KNaCr2Bi2O11 in I4/m was studied in ML-r2SCAN, where its electronic permittivity equals 4.4.
monoclinic InZnAgTe$_3$ in Cm, monoclinic was studied in ML-HSE06, where its electronic permittivity equals 8.
BaBAsO5 in P3221 was studied in ML-HSE06, where its electronic permittivity equals 2.8.
Cd15SnTe8S8 in C2 was studied in ML-r2SCAN, where its electronic permittivity by r2SCAN equals 7.3.
Within ML-r2SCAN, orthorhombic SnMgCuLiS$_4$ in P2$_1$2$_1$2$_1$, orthorhombic is found to have an electronic permittivity by r2SCAN of 5.7.
Within ML-HSE06, tetragonal AlZnSrLiO$_4$ in I-4, tetragonal is found to have an electronic permittivity of 3.1.
Within ML-r2SCAN, Ca2SiS4 in P-1 is found to have an electronic permittivity by r2SCAN of 4.5.
monoclinic AlGaTe$_3$Au in C2/m, monoclinic was studied in ML-HSE06, where its electronic permittivity equals 8.
Within ML-r2SCAN, TeO3 in P-1 is found to have an electronic permittivity of 4.0.
Within ML-r2SCAN, orthorhombic SnLi$_2$TeO$_6$ in Pnn2, orthorhombic is found to have an electronic permittivity by r2SCAN of 3.5.
Within ML-r2SCAN, MgSnF4 in R-3 is found to have an electronic permittivity by r2SCAN of 2.8.
Within ML-r2SCAN, rhombohedral double perovskite BiBa$_2$SbO$_6$ is found to have an electronic permittivity of 4.9.
Within ML-r2SCAN, KRb2Be3As3O12 in P-1 is found to have an electronic permittivity of 2.6.
Within ML-HSE06, cubic Al$_2$CdO$_4$ in Fd-3m, cubic is found to have an electronic permittivity of 3.3.
rhombohedral HTcO$_4$ in R3, rhombohedral was studied in ML-PBE0, where its electronic permittivity equals 2.7.
Hf$_2$Tb$_2$O$_7$ pyrochlore was studied in ML-HSE06, where its electronic permittivity equals 4.0.
tetragonal InNi$_2$Pa$_2$Sb in I-42d, tetragonal was studied in ML-r2SCAN, where its electronic permittivity equals 28.
monoclinic CaSr$_2$BeS$_4$ in P2/m, monoclinic was studied in ML-HSE06, where its electronic permittivity equals 4.4.
Within ML-PBE0, Ca2MnGa6O12 in Pmmn is found to have an electronic permittivity of 3.4.
Sc2Te2O7 in P21/c was studied in ML-r2SCAN, where its electronic permittivity equals 4.3.
triclinic WNb$_9$Ta$_5$Ba$_2$O$_{32}$ in P1, triclinic was studied in ML-r2SCAN, where its electronic permittivity equals 7.9.
monoclinic SnCdNa$_2$Se$_2$S$_2$ in C2, monoclinic was studied in ML-r2SCAN, where its electronic permittivity by r2SCAN equals 4.8.
Within ML-HSE06, rhombohedral CrMgSc$_3$S$_7$ in R-3m, rhombohedral is found to have an electronic permittivity of 6.4.
CsNiRhO6 in P312 was studied in ML-r2SCAN, where its electronic permittivity equals 8.